## RuGe₁₅B₈As₈ (#5)
ML-r2SCAN results
ΔEf: 0.03 eV per atom

## Zr₃Ru₂OsTa₃ (#38)
ML-r2SCAN results
ΔEf: -0.46 eV per atom

## YLuIClO7 (Pc)
ML-r2SCAN results
ΔEf: -1.96 eV per atom

## PoOF₂ (#52)
ML-r²SCAN+rVV10 results
ΔEf: -1.92 eV per atom

## MgInAlS₄ (#91)
ML-r²SCAN+rVV10 results
ΔEf: -1.21 eV per atom

## Nd4Bi3 (I-43d)
ML-r²SCAN+rVV10 results
ΔEf: -1.07 eV per atom

## Zr9TaB6TeN6 (R-3m)
ML-r2SCAN results
ΔEf: -1.44 eV per atom

## Gd2Sn4Te2MoO18 (P21)
ML-r²SCAN+rVV10 results
ΔEf: -2.15 eV per atom

## Ba₂CaB₁₈ (#123)
ML-r²SCAN+rVV10 results
ΔEf: -0.51 eV per atom

## Sr₂PuAg₃Te₂O₁₄ (#2)
ML-r2SCAN results
ΔEf: -1.61 eV per atom

## CuS₈Se₈ (#160)
ML-r²SCAN+rVV10 results
ΔEf: 0.06 eV per atom

## NaAgBr₂ (#156)
ML-r2SCAN results
ΔEf: -1.06 eV per atom

## Ti₄GaMgC₂ (#187)
ML-r2SCAN results
ΔEf: -0.68 eV per atom

## Cr₃Cu₂Sb₂S₉ (#166)
ML-r2SCAN results
ΔEf: -0.62 eV per atom

## Ca₂OCl₂ (#72)
ML-r2SCAN results
ΔEf: -2.93 eV per atom

## CuInZn₃ (#11)
ML-r2SCAN results
ΔEf: 0.01 eV per atom

## Fe₂Ga₉Au (#123)
ML-r2SCAN results
ΔEf: 0.01 eV per atom

## ZnSn(BO3)2 (R-3)
ML-r2SCAN results
ΔEf: -2.20 eV per atom

## Tl₃Sn₃Br₂ClF₆ (#150)
ML-r²SCAN+rVV10 results
ΔEf: -1.83 eV per atom

## Ca₂Co₆Ti₅Re₃O₂₄ (#148)
ML-r²SCAN+U results
ΔEf: -2.33 eV per atom

## Ca₃VIn₃Sb₆ (#10)
ML-r2SCAN results
ΔEf: -0.59 eV per atom

## LaBiSbO (P3m1)
ML-r²SCAN+rVV10 results
ΔEf: -1.74 eV per atom

## Rb₂TiFeTe₂ (#4)
ML-r2SCAN results
ΔEf: -0.71 eV per atom

## Sc₁₄Zn₃InGeC₉ (#156)
ML-r2SCAN results
ΔEf: -0.59 eV per atom